Compound	Symmetry	Functional	Electrical resistivity times electron MFP [×10⁻¹⁶ Ω m²]
Au4GeBi2	P21/m, #11	ML-r2SCAN meta-GGA	19
Ru2AuTe3	P-3m1	ML-r2SCAN meta-GGA	26
Rh9Pd3Fe4Al8	P6/mmm, #191	ML-r2SCAN meta-GGA	25
CuNi2Cr	P4/mmm, #123	ML-r2SCAN meta-GGA	14
ordered NiGa1.5Al0.5	C2/m, #12	ML-r2SCAN meta-GGA	14
Pd2Ba	P63/mmc, #194	ML-r2SCAN meta-GGA	71
PtRh6Co	P4/mmm, #123	ML-r2SCAN meta-GGA	7
Hg3Cu2F6	R-3c, #167	ML-r2SCAN meta-GGA	42
IrCu3Sr2Ge4	P-4m2, #115	ML-r2SCAN meta-GGA	14
ordered CrMnRuGe0.5Si0.5	P-4m2, #115	ML-r2SCAN meta-GGA	19
Y15Ac12C2S34	P3, #143	ML-r2SCAN meta-GGA	102
GeZn2	Fddd, #70	ML-r2SCAN meta-GGA	25